# A fitted model's guesses (not calculations)

La2Si2O7(011) on Cu2ZnSnS4(100) by ML-r2SCAN+rVV10 (remark: this method failed a lab check) -> ideal work of separation 0.49 J m⁻²
ThOS(001) on GeS(001) by ML-r2SCAN+rVV10 (remark: this method failed a lab check) -> ideal work of separation 0.34 J m⁻²
Sc2O2S(0001) on TiSi2(111) [Fddd] by ML-r2SCAN+rVV10 (remark: this method failed a lab check) -> ideal work of separation 0.75 J m⁻²
Fm-3m LiF(100) on P42/mnm ZnF2(101) by ML-r2SCAN+rVV10 (remark: this method failed a lab check) -> ideal work of separation 0.60 J m⁻²
HfB2(10-11) on YCuO2(10-10) by ML-r2SCAN+rVV10 (remark: this method failed a lab check) -> ideal work of separation 1.74 J m⁻²
AlGaN2(010) [wurtzite (10-10)] on Ba3P2O8(0001) by ML-r2SCAN+rVV10 (remark: this method failed a lab check) -> ideal work of separation 0.68 J m⁻²
ZrN(100) on CsAgO(110) by ML-r2SCAN+rVV10 (remark: this method failed a lab check) -> ideal work of separation 1.11 J m⁻²
InAs(110) on SrF2(110) by ML-r2SCAN+rVV10 (remark: this method failed a lab check) -> ideal work of separation 0.49 J m⁻²
TiGe2(111) on GeS(001) by ML-r2SCAN+rVV10 (remark: this method failed a lab check) -> ideal work of separation 0.60 J m⁻²
Zr(10-11) on GaAs(110) by ML-r2SCAN+rVV10 (remark: this method failed a lab check) -> ideal work of separation 2.70 J m⁻²
SmSF(001) on MoN(10-10), coincidence cell 4 by ML-r2SCAN+rVV10 (remark: this method failed a lab check) -> ideal work of separation 1.48 J m⁻²
Pm-3m YZn(110) on Ia-3 Sc2O3(110) by ML-r2SCAN+rVV10 (remark: this method failed a lab check) -> ideal work of separation 1.75 J m⁻²
IrAs3(110) on ZrSe2(0001) by ML-r2SCAN+rVV10 (remark: this method failed a lab check) -> ideal work of separation 0.63 J m⁻²
R-3m MoB2(01-12) on Fm-3m Rh(110) by ML-r2SCAN+rVV10 (remark: this method failed a lab check) -> ideal work of separation 4.79 J m⁻²
Cmcm ScSi(111) on Fm-3m NdSb(100) by ML-r2SCAN+rVV10 (remark: this method failed a lab check) -> ideal work of separation 1.23 J m⁻²
P4/nmm ThOS(001) on F-43m DyNiSb(100) by ML-r2SCAN+rVV10 (remark: this method failed a lab check) -> ideal work of separation 1.39 J m⁻²
Nb4N5(001) on CaSc2O4(100) by ML-r2SCAN+rVV10 (remark: this method failed a lab check) -> ideal work of separation 1.26 J m⁻²
R-3m Bi(01-12) on I41md NbAs(103) by ML-r2SCAN+rVV10 (remark: this method failed a lab check) -> ideal work of separation 0.96 J m⁻²
P21/m TaS3(10-2) on Pnma HfSi(210) by ML-r2SCAN+rVV10 (remark: this method failed a lab check) -> ideal work of separation 0.96 J m⁻²
C2/c Nb2O5(100) on Im-3m Ta(111), fit 3 by ML-r2SCAN+rVV10 (remark: this method failed a lab check) -> ideal work of separation 3.30 J m⁻²
Pnma GdScO3(110) on P3121 Te(10-10) by ML-r2SCAN+rVV10 (remark: this method failed a lab check) -> ideal work of separation 0.55 J m⁻²
Pnma SrY2O4(001) on Pn-3m Cu2O(110) by ML-r2SCAN+rVV10 (remark: this method failed a lab check) -> ideal work of separation 1.48 J m⁻²
NdMg2(111) on hexagonal MoS2(0001) by ML-r2SCAN+rVV10 (remark: this method failed a lab check) -> ideal work of separation 1.25 J m⁻²
TaRu(101) on AlGaN2(100) [wurtzite (11-20)] by ML-r2SCAN+rVV10 (remark: this method failed a lab check) -> ideal work of separation 3.17 J m⁻²